Estimates, from a fitted model

For each compound: ML-estimated Debye temperature Θ_D [kelvin]; ML-estimated bulk modulus [GPa]; ML-estimated volume per atom [Å³]; ML-estimated thermal conductivity κ [W/(m K)]; ML-estimated melting temperature T_m [K]
Co2 Mg8 Rh1 373, 65, 18.3, 23, 1010
As2 Rh2 Yb1 268, 130, 17.0, 14, 1646
Co1.7Pd0.15Sn0.85 325, 163, 13.9, 11, 1309
Cl2Hf 236, 46.2, 21, 7.7, 1174
Rh3 S10 Sr4 278, 61, 21, 1.6, 1385
HoNi2Ge 315, 127, 15.4, 11, 1571
MgH6C2 459, 20.0, 9.3, 5.3, 468
La0.25Pr0.75Cu0.4Te2 208, 55, 29, 0.8, 1509
HfNiSb 284, 131, 17.4, 11, 1785
Au2 Ga3 192, 96, 18.2, 36, 691
Ag1 Mg1 N2 Pr1 (P-3m1, trigonal) 374, 106, 15.0, 2.8, 1505
Gd1 Ni1 P1 330, 109, 17.4, 12, 1826
CuRh2Se3.7Te0.3 193, 94, 19.3, 1.7, 1209
Gd1 P1 Ru1 310, 130, 18.1, 11, 1991
B6 Ni6 Si1 608, 233, 8.5, 23, 1541
Ir3 Se4 (C2/m, monoclinic) 239, 113, 18.5, 3.9, 1457
Nb0.63Ru1.37 (P4/mmm, tetragonal) 372, 264, 14.9, 28, 2125
Ca1 F1 P1 Zn1 428, 73, 16.8, 3.2, 1553
Ca1 Sr1 W2 196, 59, 26, 21, 1515
CeAl2Rh2C 347, 146, 15.6, 3.9, 1732
Bi1 Fe1 S1 284, 70, 19.2, 3.2, 1165
Ag3 O6 Ta1 Zn2 285, 128, 13.2, 1.8, 1433
Co1 Mg10 Zr3 354, 59, 22, 13, 1059
Sb2 Sc1 263, 65, 24, 16, 1350
As2 Ba2 Fe1 Mn2 O2 260, 65, 19.2, 2.7, 1584
Ru3 Sm2 Sn5 264, 109, 21, 4.8, 1635
Ce4Ru0.1Co1.9In0.986Ge4 254, 77, 22, 1.5, 1522
BFePr 281, 77, 16.7, 9, 1382
Cr3 Ru1 (Pm-3n, cubic) 493, 224, 12.6, 11, 1788
Ca2H6Au 322, 42.4, 11.3, 5.9, 948
Br4 Ir1 117, 14.6, 28, 1.4, 506